Surrogate-model predictions

Formula & Symmetry & Case & Method & Result \\
\hline
Ge & - & vacancy-mediated Ga_Ge (V_Ge partner) carrying total charge -1, diamond-cubic & ML-estimated r2SCAN & migration energy 0.86 eV \\
YOF & R-3m & mobile interstitial S carrying total charge +2, rhombohedral & ML-estimated r2SCAN & migration barrier 1.56 eV \\
Au & Fm-3m & F on interstitial sites, fcc & ML-r2SCAN & energy barrier for diffusion (excluding formation) 0.35 eV \\
zinc-blende GaP & - & Hf_int in charge state +1 & surrogate r2SCAN & migration barrier 1.91 eV \\
GeO2 & P3121 & +1 state of Bi on interstitial sites, α-quartz & ML-estimated HSE06 & migration enthalpy 0.75 eV \\
ZnSe & F-43m & As substituting Se and migrating via a Se vacancy with charge -1, zinc-blende & ML-r2SCAN & migration barrier 2.31 eV \\
In2O3 & - & Sn in interstitial configuration, q = +2, bixbyite & ML-predicted r2SCAN & migration barrier 1.36 eV \\
GaAs & F-43m & vacancy-mediated niobium diffusion, zinc-blende, on Ga's site, paired with a vacancy of Ga, charge -1 & ML-predicted r2SCAN & hopping barrier for long-range diffusion 2.08 eV \\
SiC & P63mc & As migration by the interstitial mechanism, 4H, charge -1 & ML-estimated HSE06 & kinetic barrier to long-range diffusion 1.85 eV \\
CaF2 & Fm-3m & Sn_Ca + V_Ca complex carrying total charge -2, fluorite-type & estimated r2SCAN & migration enthalpy 1.86 eV \\
NiSi2 & - & S(Ni) diffusing via V(Ni), fluorite-type & surrogate r2SCAN & migration barrier 2.65 eV \\
ZnTe & F-43m & +3 state of interstitial In atoms, zinc-blende & ML-predicted r2SCAN & migration barrier 1.24 eV \\
zinc-blende ZnS & - & vacancy-assisted Te on S sites (with V_S) in the +2 charge state & ML-predicted HSE06 & long-range migration barrier 2 eV \\
Si & Fd-3m & W on the Si site paired with a Si vacancy in the -1 charge state, diamond-cubic & ML-r2SCAN & energy barrier for diffusion (excluding formation) 1.89 eV \\
CoSi2 & Fm-3m & Cu migration by the vacancy mechanism, fluorite-type, on Si's site, paired with a vacancy of Si & ML-r2SCAN & hopping barrier for long-range diffusion 1.71 eV \\
Sc2O3 & - & interstitial Pd atoms carrying total charge 0, bixbyite & estimated HSE06 & migration barrier 0.81 eV \\
YF3 & Pnma & interstitial Sb diffusion, orthorhombic, charge -1 & surrogate r2SCAN & long-range migration barrier 0.71 eV \\
SiO2 & - & interstitial Sc atoms in charge state +3, α-quartz & surrogate HSE06 & rate-limiting migration barrier 0.52 eV \\
Al2O3 & - & Cd(Al) diffusing via V(Al), q = -4, θ-phase & ML-estimated HSE06 & kinetic barrier to long-range diffusion 2.54 eV \\
CdTe & F-43m & Hf_Cd + V_Cd complex, q = -2, zinc-blende & ML-HSE06 & migration enthalpy 1.44 eV \\
GaN & P63mc & vacancy-assisted O on N sites (with V_N) in charge state +4, wurtzite & ML-estimated r2SCAN & migration barrier 2.4 eV \\
rhombohedral LiTaO3 & - & -1 state of Sb(i) & estimated r2SCAN & kinetic barrier to long-range diffusion 0.73 eV \\
Ga2O3 & C2/m & Pd atom at an interstitial site in charge state 0, β-phase & estimated HSE06 & migration enthalpy 0.31 eV \\
BAs & F-43m & Cd migration by the vacancy mechanism, zinc-blende, on B's site, paired with a vacancy of B, charge +2 & surrogate r2SCAN & migration enthalpy 3.49 eV \\
ZrSiO4 & - & interstitial Al atom with charge +1, zircon-type & ML-r2SCAN & rate-limiting migration barrier 1.21 eV \\
InP & F-43m & mobile interstitial W [+3], zinc-blende & surrogate r2SCAN & migration barrier 1.61 eV \\
ZrO2 & P21/c & mobile interstitial Ta in charge state +4, monoclinic & estimated r2SCAN & activation energy for migration 2.27 eV \\
ZnO & P63mc & Re substituting Zn and migrating via a Zn vacancy in the -1 charge state, wurtzite & surrogate HSE06 & hopping barrier for long-range diffusion 1.84 eV \\
InGaZnO4 & P2/m & +3 state of interstitial Y atoms, ordered crystalline & ML-predicted r2SCAN & kinetic barrier to long-range diffusion 1.42 eV \\
MoS2 & P63/mmc & H migration by the interstitial mechanism, bulk 2H, charge -1 & ML-predicted r2SCAN & migration enthalpy 0.7 eV \\
LaAlO3 & R-3c & vanadium migration by the interstitial mechanism, rhombohedral, charge 0 & ML-predicted r²SCAN & migration barrier 1.78 eV \\
HfO2 & - & +1 state of Au(i), monoclinic & ML-r2SCAN & kinetic barrier to long-range diffusion 2.38 eV \\